Properties predicted by machine learning for real and hypothetical materials (not simulated directly)

## film of PbSe(110) on SnO2(100)
ML-r2SCAN+rVV10 with HSE06 band edges results
barrier height for holes going from PbSe to SnO2: 3.23 eV

## film of LaOCl(001) on SrZn2As2(0001), fit 2
ML-r2SCAN+rVV10 with HSE06 band edges results
barrier height for holes going from LaOCl to SrZn2As2: -3.81 eV

## Pnma CaZrO3(100) on Fd-3m Si(100)
ML-r2SCAN+rVV10 with HSE06 band edges results
barrier height for holes going from CaZrO3 to Si: -3.99 eV

## film of ZnZrO3(0001) [R-3] on ScAlN2(100) [wurtzite (11-20)]
ML-r2SCAN+rVV10 with HSE06 band edges results
barrier height for holes going from ZnZrO3 to ScAlN2: -2.52 eV

## film of CdCN2(01-12) on AgAlS2(110)
ML-r2SCAN+rVV10 with HSE06 band edges results
barrier height for holes going from CdCN2 to AgAlS2: -0.28 eV

## F-43m ZnS(100) on P-6m2 InSe(0001)
ML-r2SCAN+rVV10 with HSE06 band edges results
barrier height for holes going from ZnS to InSe: 0.27 eV

## film of Ge(111) on Bi2Al4O9(001)
ML-r2SCAN+rVV10 with HSE06 band edges results
barrier height for holes going from Ge to Bi2Al4O9: 2.64 eV

## C2/m Ga2O3(100) on P43212 ZnP2(001)
ML-r2SCAN+rVV10 with HSE06 band edges results
barrier height for holes going from Ga2O3 to ZnP2: -2.79 eV